# ML estimates

junction between AlxGa1−xAs (x = 0.125) and In0.375Al0.5Ga0.125As0.25P0.75, coherently strained to (001)-oriented Al0.625Ga0.375As | ML-HSE06 + spin-orbit coupling (remark: this method failed a lab check) | conduction band discontinuity ΔEc (positive if higher in In0.375Al0.5Ga0.125As0.25P0.75): 0.1 eV